Calculated results with some random noise added

diamond cubic silicon, Au_Si-P_Si pair by approximate HSE06 => binding energy E_b (E_F at midgap, positive = bound) 1.02 eV
4H-silicon carbide in P6_3mc, Mg_Si-V_Si pair by approximate HSE06 (remark: Mg_Si–v_Si(-1) can rearrange into a lower defect; the host may rearrange around Mg_Si–v_Si(-1); Mg_Si–v_Si can rearrange into a lower defect; v_Si can rearrange into a lower defect) => binding energy E_b (Mg_Si[-] + V_Si[0] → (Mg_Si-V_Si)[-], positive = bound) 0.12 eV
HfZrO4 in Pc, F on O's site next to Sr on Hf's site, an ordered alloy by approximate HSE06 (remark: the host may rearrange around F_O–Sr_Hf(+2); the host may rearrange around Sr_Hf(+1)) => binding energy E_b (F_O[+] + Sr_Hf[+] → (F_O-Sr_Hf)[2+], positive = bound) 0.19 eV
beta-Ga2O3 in C2/m, C on O's site next to Ge on Ga's site by approximate HSE06 => binding energy E_b (C_O[2-] + Ge_Ga[+] → (C_O-Ge_Ga)[-], positive = bound) 1.73 eV